Machine-learning estimates, not calculations

With ML-estimated r2SCAN+rVV10, we obtain for Pm-3m BaMoO3(110) on P31c Si3N4(10-10) (remark: this method failed a lab check: work of separation) a work of separation of 2.41 J/m².

With ML-estimated r2SCAN+rVV10, we obtain for P42/nmc HfO2(001) on R-3c AlF3(01-12) a work of separation of 1.57 J/m².

Calculations on L12 NbIr3 (100)/hexagonal zinc (10-10) with ML-estimated r2SCAN+rVV10 yield a work of separation of 4.22 J/m².

Calculations on P2/c GdTaO4(010) on I41/amd TiO2(101) with ML-estimated r2SCAN+rVV10 yield a work of separation of 0.99 J/m².

Calculations on TiN(001) on Al2O3(11−20) (corundum structure) with ML-estimated r2SCAN+rVV10 (remark: this method failed a lab check: a work of adhesion's change between two substrates) yield a work of separation of 0.91 J/m².

Calculations on bcc chromium (100)/β-W (100) with ML-estimated r2SCAN+rVV10 yield a work of separation of 4.22 J/m².

With ML-estimated r2SCAN+rVV10, we obtain for hexagonal magnesium (0001)/tetragonal titanium aluminide (101) a work of separation of 2.05 J/m².

With ML-estimated r2SCAN+rVV10, we obtain for cubic Ca3BiN (110)/orthorhombic antiperovskite Ca3AsN (100) a work of separation of 2.13 J/m².

Calculations on face-centered cubic nickel (100)/rhombohedral RbYS2 (0001) with ML-estimated r2SCAN+rVV10 (remark: this method failed a lab check: work of separation) yield a work of separation of 0.34 J/m².

Calculations on cubic potassium selenide (111)/γ-AgI (100) with ML-estimated r2SCAN+rVV10 yield a work of separation of 0.48 J/m².

Calculations on cobalt aluminide (110) in contact with rutile-type germanium dioxide (100) with ML-estimated r2SCAN+rVV10 (remark: this method failed a lab check: a work of adhesion's change between two substrates) yield a work of separation of 1.58 J/m².

With ML-estimated r2SCAN+rVV10, we obtain for fluorite-type praseodymium dihydride (111)/orthorhombic ruthenium diboride (100) a work of separation of 2.45 J/m².

Calculations on tetragonal titanium trialuminide (112)/cubic MgPd (110) with ML-estimated r2SCAN+rVV10 yield a work of separation of 2.78 J/m².

With ML-estimated r2SCAN+rVV10, we obtain for tetragonal tin (100)/tetragonal copper zinc germanium selenide (001) (remark: this method failed a lab check: work of separation) a work of separation of 0.67 J/m².

With ML-estimated r2SCAN+rVV10, we obtain for cubic V3Sn (100)/orthorhombic SrCaSn (100) (remark: this method failed a lab check: work of separation) a work of separation of 1.67 J/m².

Calculations on cubic lithium iodide (100)/tetragonal Ca4As2O (101) with ML-estimated r2SCAN+rVV10 yield a work of separation of 0.7 J/m².

With ML-estimated r2SCAN+rVV10, we obtain for cubic ZrRh3 (100)/orthorhombic barium cerate (010) (remark: this method failed a lab check: work of separation) a work of separation of 1.84 J/m².

Calculations on C40 niobium digermanide (10-11)/cubic ruthenium aluminide (111) with ML-estimated r2SCAN+rVV10 yield a work of separation of 4.7 J/m².

Calculations on P6222 NbGe2(0001) on Im-3m Li(100) with ML-estimated r2SCAN+rVV10 yield a work of separation of 1.75 J/m².

With ML-estimated r2SCAN+rVV10, we obtain for thallium (0001) in contact with potassium magnesium fluoride (110) (remark: this method failed a lab check: a work of adhesion's change between two substrates) a work of separation of 0.35 J/m².

With ML-estimated r2SCAN+rVV10, we obtain for cubic TiPtSn (100)/cubic strontium sulfide (100) a work of separation of 1.1 J/m².

With ML-estimated r2SCAN+rVV10, we obtain for iridium (001) in contact with niobium carbide (001) (remark: this method has passed no lab check, and failed one on pairs that react) a work of separation of 3.89 J/m².

With ML-estimated r2SCAN+rVV10, we obtain for C2/c CaAl4O7(100) on P212121 BaSiO3(001) a work of separation of 1.17 J/m².

With ML-estimated r2SCAN+rVV10, we obtain for cerium (111) in contact with strontium oxide (110) (remark: this method failed a lab check: a work of adhesion's change between two substrates) a work of separation of 1.83 J/m².